Machine-learned estimates follow: all values approximate what the named method would give, and none is a calculation or measurement. Some random noise has been added.

With exchange and correlation described by estimated HSE06, the pair stabilization energy (energy saved by combining two neutral defects into a neutral complex) for a single N interstitial and substitutional F on the O site side by side in MgO is 4.6 eV.
Result for WS2 (P63/mmc) with the Nb_i defect sitting right next to Cu substituting for W, estimated HSE06 level, binding energy (energy released when two neutral defects form a neutral pair): 6.1 eV.
For the binding energy (neutral pair relative to its separate neutral parts, positive if bound) for Si at a site normally held by N with Cl on the N sublattice as its nearest neighbour in bulk hexagonal BN, the estimated HSE06 value is 5.03 eV.
The table lists the estimated HSE06 defect-pair binding energy for the 1NN complex of a single Ag interstitial with Nb at an interstitial site in bixbyite In2O3 (remark: all defects neutral) as about -0.1 eV.
If you need the pair stabilization energy (energy saved by combining two neutral defects into a neutral complex) for the nearest-neighbour configuration of one H atom in an interstitial position and the Ta_Zn substitutional defect in ZnO, estimated HSE06 gives 1.5 eV.
If you need the pair dissociation energy (energy needed to split the neutral pair into isolated neutral defects) for the F monovacancy adjacent to the Zn_i defect in fluorite CaF2, estimated HSE06 gives 0.8 eV.
For the binding energy (energy released when two neutral defects form a neutral pair) for the 1NN complex of a single Ta atom replacing Ge with a single Ge vacancy in rutile GeO2, the estimated HSE06 value is about 3.59 eV.
The estimated HSE06 binding energy (separated minus paired, all defects neutral) for a single B atom replacing Te in the first coordination shell of an extra Ru atom on the monolayer in monolayer MoTe2 is 0.6 eV.
Estimated HSE06 puts the pair binding energy for one Cl atom in an interstitial position adjacent to one C atom in place of a host La atom in La2O3 (P-3m1) (remark: all defects neutral) at 3.1 eV.
Using estimated HSE06, we find that the binding energy (drop in energy from two distant neutral defects to one neutral pair) for monolayer MoTe2 containing the Ni_Te substitutional defect and the O adatom as nearest neighbours is 2.30 eV.
In estimated HSE06, the defect binding energy (pair and separate parts all uncharged, positive means bound) associated with one Si atom in place of a host N atom next to the Au interstitial in wurtzite AlN is about 2.92 eV.
The estimated HSE06 value of the neutral complex binding energy for the nearest-neighbour pair of an extra Cr atom between lattice sites and the Al-on-N substitution in Si2N2O (Cmc21) is 4.3 eV.
The short answer is that the estimated HSE06 pairing energy (isolated neutral defects minus neutral pair, positive if bound) for the Cr_i defect and an interstitial Nb atom in adjacent positions in the LaAlO3 lattice is 2.6 eV.
